Neural-network predictions for materials that may not exist (not calculations)

MgFe₂Zr₂Si(PO₄)₆ in R3, rhombohedral / ML-r2SCAN+U / energy gain of the FM state over the most stable alternative spin configuration 0 meV per magnetic atom
Al2PSe4 in P4/nnc / ML-r2SCAN+rVV10 / elastic stiffness constant C66 16.7 GPa
BaErCu₃AgIr in Cm, monoclinic / ML-r²SCAN / ε″ (interband, 3 eV) 10.9
Sr-Pd-Au compound Sr₇Pd₅Au₈ in I4̄3d, cubic / ML-r²SCAN / total magnetic moment per atom 0.000 μB/atom